# Machine-learning estimates for real and hypothetical materials (not simulated directly)

We ran ML-r2SCAN on neutral V_Ge in SrZnGe3O8 (P-1, triclinic) (μ_Ge at the Ge-rich limit) and found that its defect formation enthalpy ΔHf is 8.7 eV. We ran ML-r2SCAN on a neutral Pt vacancy in TcIr2Pt9W3 (Pm) (Pt-rich) and found that its defect formation enthalpy ΔHf is 1.4 eV. When neutral V_Hf in Hf6RhGa2 (P-62m, hexagonal) (μ_Hf at the Hf-rich limit) is calculated with ML-r2SCAN, the defect formation enthalpy ΔHf is 2.8 eV. When neutral V_Ti in Ti5Fe3B (P63/mcm, hexagonal) (μ_Ti at the Ti-rich limit) is calculated with ML-r2SCAN, the defect formation enthalpy ΔHf is 2.4 eV. We ran ML-r2SCAN on neutral V_O in GaGd3O6 (P21/m, monoclinic) (μ_O at the O-rich limit) and found that its defect formation enthalpy ΔHf is 4.7 eV. We ran ML-r2SCAN on neutral V_O in LaPdGeO (P4/nmm, tetragonal) (μ_O at the O-rich limit) and found that its defect formation enthalpy ΔHf is 5.7 eV. We ran ML-r2SCAN+U on a neutral O vacancy in HgCrPuO6 (C2/c) (O-rich) and found that its defect formation enthalpy ΔHf is 1.9 eV. When neutral V_Sb in ordered AlSb0.75As0.25 (P-43m, cubic) (μ_Sb at the Sb-rich limit) is calculated with ML-r2SCAN+rVV10, the defect formation enthalpy ΔHf is 4.0 eV. When neutral V_S in ordered NiSe0.5S0.5 (I-42d, tetragonal) (μ_S at the S-rich limit) is calculated with ML-r2SCAN+rVV10, the defect formation enthalpy ΔHf is 2.6 eV. When neutral Vac_V in MgV2O6 (C2/m, monoclinic) (μ_V at the V-rich limit) is calculated with ML-r2SCAN, the defect formation enthalpy ΔHf is 11.8 eV. When neutral V_Se in Ge3W4Se3S8 (P3, trigonal) (μ_Se at the Se-rich limit) is calculated with ML-r2SCAN+rVV10, the defect formation enthalpy ΔHf is 2.7 eV. When a neutral Mn vacancy in MnTaNbO6 (P42nm) (Mn-rich) is calculated with ML-r2SCAN+U, the defect formation enthalpy ΔHf is 4.4 eV. We ran ML-r2SCAN on neutral V_Sr in Sr4RhO6 (R-3c, rhombohedral) (μ_Sr at the Sr-rich limit) and found that its defect formation enthalpy ΔHf is 5.9 eV. We ran ML-r2SCAN+rVV10 on neutral V_S in ordered AgGa0.5Al0.5S2 (I-4, tetragonal) (μ_S at the S-rich limit) and found that its defect formation enthalpy ΔHf is 2.8 eV. We ran ML-r2SCAN on neutral V_Pd in Sr2CaPd3O6 (Fmmm, orthorhombic) (μ_Pd at the Pd-rich limit) and found that its defect formation enthalpy ΔHf is 1.7 eV. When neutral V_O in scheelite-type AgReO4 (μ_O at the O-rich limit) is calculated with ML-HSE06, the defect formation enthalpy ΔHf is 3.7 eV.